Estimated by a model fitted to DFT

hexagonal Ho (10-11) grown on hexagonal WC (10-11); ML-r2SCAN+rVV10; interfacial work of separation: 3.66 J/m²
cubic LiI (100) grown on cubic BaZrO<sub>3</sub> (100); ML-r2SCAN+rVV10; interfacial work of separation: 0.81 J/m²
tetragonal FePt (101) grown on tetragonal Sr<sub>2</sub>TiO<sub>4</sub> (001); ML-r2SCAN+rVV10 (remark: this method failed a lab check: work of separation); interfacial work of separation: 0.77 J/m²
cubic ErMg (100) grown on orthorhombic La<sub>2</sub>TiO<sub>5</sub> (001); ML-r2SCAN+rVV10 (remark: this method failed a lab check: work of separation); interfacial work of separation: 2.44 J/m²
cubic YB<sub>12</sub> (100) grown on tetragonal Pd<sub>4</sub>S (001); ML-r2SCAN+rVV10; interfacial work of separation: 3.94 J/m²
orthorhombic SrHfO<sub>3</sub> (010) grown on cubic LiI (100); ML-r2SCAN+rVV10; interfacial work of separation: 0.98 J/m²
tetragonal NbIr (101) grown on cubic NiAl (110); ML-r2SCAN+rVV10; interfacial work of separation: 3.92 J/m²
cubic Al (100) grown on orthorhombic ZnSb (010); ML-r2SCAN+rVV10 (remark: this method failed a lab check: work of separation); interfacial work of separation: 1.15 J/m²
hexagonal Ta<sub>4</sub>AlC<sub>3</sub> (0001) grown on cubic YPt<sub>2</sub> (110); ML-r2SCAN+rVV10; interfacial work of separation: 4.27 J/m²
orthorhombic SrRuO<sub>3</sub> (010) grown on cubic MnSe (100); ML-r2SCAN+rVV10 (remark: this method failed a lab check: work of separation); interfacial work of separation: 1.98 J/m²
hexagonal TiB<sub>2</sub> (10-11) grown on orthorhombic FeAl<sub>3</sub>Si<sub>2</sub> (110); ML-r2SCAN+rVV10; interfacial work of separation: 3.19 J/m²
tetragonal BaHI (001) grown on tetragonal SnO<sub>2</sub> (110); ML-r2SCAN+rVV10; interfacial work of separation: 0.41 J/m²
Ir (001)–ilmenite-type MgTiO<sub>3</sub> (10−14) interface; ML-r2SCAN+rVV10 (remark: this method failed a lab check: a work of adhesion's change between two substrates); interfacial work of separation: 1.3 J/m²
orthorhombic AlInN<sub>2</sub> (110) [wurtzite (10-10)] grown on tetragonal La<sub>2</sub>Pd<sub>2</sub>O<sub>5</sub> (100); ML-r2SCAN+rVV10; interfacial work of separation: 2.07 J/m²
TaN (11-20) [P-6m2] grown on orthorhombic BaTiO<sub>3</sub> (100); ML-r2SCAN+rVV10 (remark: this method failed a lab check: work of separation); interfacial work of separation: 3.09 J/m²
Zr (0001)–rock salt-type NaF (110) interface; ML-r2SCAN+rVV10 (remark: this method failed a lab check: a work of adhesion's change between two substrates); interfacial work of separation: 1.01 J/m²
hexagonal Nd (0001) grown on hexagonal Hf<sub>5</sub>Ge<sub>3</sub> (10-11); ML-r2SCAN+rVV10; interfacial work of separation: 2.54 J/m²
cubic DyH<sub>2</sub> (110) grown on InSe (0001) [P6<sub>3</sub>/mmc]; ML-r2SCAN+rVV10 (remark: this method failed a lab check: work of separation); interfacial work of separation: 0.69 J/m²
orthorhombic Ta<sub>5</sub>B<sub>6</sub> (111) grown on hexagonal NbSe<sub>2</sub> (0001); ML-r2SCAN+rVV10; interfacial work of separation: 1.65 J/m²
orthorhombic VB (010) grown on orthorhombic LaRh (111); ML-r2SCAN+rVV10; interfacial work of separation: 3.65 J/m²
tetragonal YSi<sub>2</sub> (001) grown on tetragonal TaO<sub>2</sub> (110); ML-r2SCAN+rVV10; interfacial work of separation: 1.29 J/m²
cubic ZrIr<sub>3</sub> (100) grown on cubic Rb<sub>2</sub>S (111); ML-r2SCAN+rVV10 (remark: this method failed a lab check: work of separation); interfacial work of separation: 0.56 J/m²
Pm-3m NbO(100) on C2/m Ga2O3(100); ML-r2SCAN+rVV10 (remark: this method failed a lab check: work of separation); interfacial work of separation: 2.77 J/m²
hexagonal Ti<sub>2</sub>AlN (0001) grown on cubic Pb (100); ML-r2SCAN+rVV10; interfacial work of separation: 2.58 J/m²
Pm-3m CoAl(110) on P42/mnm SnO2(100); ML-r2SCAN+rVV10 (remark: this method failed a lab check: work of separation); interfacial work of separation: 2.55 J/m²
orthorhombic Ta<sub>5</sub>B<sub>6</sub> (010) grown on cubic CaF<sub>2</sub> (110); ML-r2SCAN+rVV10 (remark: this method failed a lab check: work of separation); interfacial work of separation: 0.65 J/m²
tetragonal SrNb<sub>4</sub>O<sub>6</sub> (001) grown on cubic ScNi<sub>2</sub> (111); ML-r2SCAN+rVV10; interfacial work of separation: 2.4 J/m²
rhombohedral GeTe (11-20) grown on cubic CrN (100); ML-r2SCAN+rVV10; interfacial work of separation: 0.88 J/m²
monoclinic TlAsS<sub>2</sub> (001) grown on tetragonal AlGaAs<sub>2</sub> (100) [zincblende (110)]; ML-r2SCAN+rVV10; interfacial work of separation: 0.42 J/m²
tetragonal MoSi<sub>2</sub> (110) grown on cubic Na<sub>2</sub>S (111); ML-r2SCAN+rVV10 (remark: this method failed a lab check: work of separation); interfacial work of separation: 0.76 J/m²
P-31c Ti3O(10-11) on P42/mnm MoO2(100); ML-r2SCAN+rVV10; interfacial work of separation: 4.13 J/m²
Pm-3n W(111) on Pm-3n V3Sn(111); ML-r2SCAN+rVV10; interfacial work of separation: 6.25 J/m²